Formula; Symmetry; Method; ρλ product along the least favorable axis [×10⁻¹⁶ Ω m²]
tetragonal CeIrRu4Si2; P4/mmm; ML-r2SCAN meta-GGA; 30.6
orthorhombic NbSn5PtRh3; P2_12_12; ML-r2SCAN meta-GGA; 48.2
orthorhombic LaPd2Ni10; Fmmm; ML-r2SCAN meta-GGA; 15.6
ThSc21Al14Ge22; Imm2; ML-r2SCAN meta-GGA; 51
rhombohedral MnAl3Si4; R3; ML-r2SCAN meta-GGA; 58
monoclinic Mg2Au9; C2/m; ML-r2SCAN meta-GGA; 14.3
monoclinic VSi6Bi2Se2S3; P2_1/m; ML-r2SCAN meta-GGA; 491
NiRuGe2; Pmc21; ML-r2SCAN meta-GGA; 102
tetragonal Lu2AgGe2; P4/mbm; ML-r2SCAN meta-GGA; 22.2
YFeZn; Imma; ML-r2SCAN meta-GGA; 22.2
hexagonal Sr15Mg5Al4Ir6; P-6c2; ML-r2SCAN meta-GGA; 63
orthorhombic CaNiAs; Pnma; ML-r²SCAN+rVV10; 33.6
monoclinic Sc3Co2RuGa3; P2_1/m; ML-r2SCAN meta-GGA; 37.4
hexagonal Mo4GaSnC2; P-6m2; ML-r2SCAN meta-GGA; 30.8
CaLaZn2Ge2; P-3m1; ML-r2SCAN meta-GGA; 64
monoclinic Sc2Mn4Al3C3; P2_1/m; ML-r2SCAN meta-GGA; 68